Approximate values: calculated results with some random noise added.

[approximate HSE06 (VASP, unrelaxed, spin orbit: False)] The E_seg relative to the bulk for the In-doped a-Ti0.50Si0.50/Si contact (wide sample 10, dopant on Si site 10 in the film, next to 4 Ti + 3 Si) is about -1.75 eV.
Approximate HSE06+SOC | C for Ge in the film (site 3, with 5 Ti, 1 Ge and 1 Si as neighbours) at a contact of amorphous Ti0.50(Si,Ge)0.50 on Si0.5Ge0.5, sample 13 | E_seg relative to the bulk | -1.6 eV
If you need the E_seg relative to the bulk for sample 10 of the contact of amorphous Ti0.50Si0.50 on silicon with Si replaced by B at plane 4, site 2 (4 Si neighbours), approximate r2SCAN (VASP, relaxed, k points: 4) gives -0.3 eV.
Note that the approximate r2SCAN (Ansatz, unrelaxed) E_seg relative to the bulk for Se for Si in the film (site 1, with 4 Si as neighbours) at a contact of amorphous Ti0.50Si0.50 on Si, sample 18 is about -0.9 eV.
In the case of the As-on-Si defect in atomic layer 4 (site 1, next to 4 Si atoms) of the Si/amorphous Ti0.50Si0.50 junction, wide sample 8, the E_seg relative to the bulk from approximate r2SCAN (VASP, relaxed) is about -0.79 eV.
Density functional theory with approximate HSE06+SOC puts the E_seg relative to the bulk for sample 3 of the contact of amorphous Zr0.50Si0.50 on silicon with Si replaced by P at plane 1, site 1 (4 Si neighbours) at about -1.1 eV.
As for the B impurity occupying Ge site 11 in the amorphous Ni0.50Ge0.50 contact film on Ge (sample 2, neighbouring atoms: 5 Ni and 2 Ge), the E_seg relative to the bulk with approximate HSE06+SOC comes out at about -0.18 eV.
The E_seg relative to the bulk for B substituting for Si in atomic layer 1 of the interface between amorphous Ti0.50Si0.50 and Si (site 1, coordinated by 1 Ti and 4 Si, sample 4), according to approximate HSE06+SOC, is about -0.89 eV.
Here the E_seg relative to the bulk for Sb substituting for Si in atomic layer 1 of the interface between amorphous Pt0.50Si0.50 and Si (site 1, coordinated by 2 Pt and 2 Si, sample 2) is given by approximate r2SCAN (VASP, relaxed, k points: 4, spin orbit: False) as about -0.68 eV.
